Estimates, from a fitted model

For each compound: ML-estimated lattice constant a [ångströms]; ML-estimated atomic volume [Å^3]; ML-estimated thermal conductivity [W/(m K)]
LaMgAsO [P4/nmm] 4.16, 20, 4.21
Pb0.29Co0.71FeO2 [P4/mmm] 3.85, 11.7, 2.91
LiSiF5 [I41/a] 6.5, 11.7, 2.51
Nb0.5Sb2.5 [P63/mmc] 5.78, 26, 11.3
K0.1Na1.04Mg1.83Al4.74Si1.23O12 [P63/m] 8.8, 11.3, 3.23
LaGe2Sn [Fm-3m] 4.58, 24, 20.1
Y(In2Mn)4 [I4/mmm] 8.5, 20, 10.9
La3Co4Sn12.55In0.45 [Pm-3n] 10.2, 23, 6.7
Sm4MgNi0.9Br0.1 [F-43m] 15.0, 28, 0.78
Gd10Ga3Ru [P63/mmc] 8.9, 27, 2.50
Fe2Hf0.47Nb0.53 [P63/mmc] 5.31, 13.7, 10.8
Mg0.86Pt0.14Co [Pm-3m] 4.03, 14.2, 37.3
Ge0.58Ir0.0024In0.1176Sn0.3 [P63/mmc] 5.62, 24, 16.5
Mn0.2Cu0.8RuO3 [R-3] 7.3, 10.1, 4.24
Na2Hf3OF12 [R-3m] 6.6, 12.3, 1.94
Eu3Au2S4F4 [I4/mmm] 5.18, 18.1, 1.49
ZnSiCo3 [Pm-3m] 3.73, 11.6, 17.8
Er2O7Pb2 [Fd-3m] 10.5, 13.4, 1.54
SnNi2Ta [Fm-3m] 6.15, 14.4, 14.4
Nb0.15Ti0.672Mo0.168V2.01 [Fd-3m] 7.9, 14.9, 11.9
LaNi13 [Fm-3c] 7.8, 12.4, 37.6
Au0.3Ir0.7 [Fm-3m] 4.01, 14.9, 62
Co0.19Ir0.81O2 [P42/mnm] 4.77, 10.5, 54
Hf2Sn0.95O0.05C [P63/mmc] 3.29, 16.8, 29.6
TmIr0.3Zn0.7Sn [P-62m] 6.8, 22, 13.8
CeAsRuS [P4/nmm] 4.18, 20, 3.29
SrIrGe3 [I4mm] 4.44, 20, 18.6
RbLaSSe [R-3m] 4.36, 32, 2.03
Tb3Co29Sn4B10 [P4/nmm] 10.7, 11.3, 9.8
Ba2Nd0.05Mn0.95MoO6 [Fm-3m] 8.3, 13.7, 2.44
CsPd2S3 [R-3m] 7.6, 26, 2.04
CsCo2F5 [I4/mcm] 7.3, 15.7, 1.62